Values estimated by a neural network for known or invented materials:

[ML-r²SCAN] NaBa3Be3(BO3)3F4 (R3m): distance to the next valence band = 0.112 eV
[ML-r²SCAN] Ba2HoTeO6 (P-3m1) (remark: 4f moments left out): net magnetic moment = 0.001 μB/atom